Crystal, Symmetry, System, Method, Remark, Result
Ti3C2As, P63/mmc, -, ML-r2SCAN, -, reflectance (450 nm) 44.6 %
BaMg4Bi, P1, -, ML-r2SCAN, -, transverse sound speed 1.97 km/s
35.1In2O3–64.9HfO2 glass (mol%), -, -, ML-r²SCAN+rVV10, a learned potential made the glass, mean coordination of the cations 5.97
PaCdInICl6, P1, -, ML-r²SCAN and r²SCAN+rVV10, -, refractive index 1.89
Zr7Sc10C8N3, Fm-3m, -, ML-r2SCAN, -, elastic constant (C11) 315 GPa
Ti2InTe, C2, -, ML-r2SCAN, "probably metallic, and in good metals electrons carry most of the heat", minimum lattice thermal conductivity 0.650 W/(m K)
Sc2HfBe2, P4/mbm, -, ML-r2SCAN, -, width of hyperbolic range 0.000 eV
Sr5Sb4La, P4/mmm, -, ML-r2SCAN, -, resistivity times mean free path 89 ×10⁻¹⁶ Ω m²
AlNi2, I4_1/amd, -, ML-r2SCAN, -, interband ε2 (1.5 eV) 29.7
Ca6TeSe2O3, C2/m, -, ML-r²SCAN + spin-orbit coupling, -, valence spin splitting 0.00 meV
MgCd2ZnSe4, I-4, at 300 K, ML-r²SCAN+rVV10, -, lattice thermal conductivity (c) 5.1 W/(m K)
SrIrZnRu, R3m, -, ML-r2SCAN, -, interband ε2 (2 eV) 15.2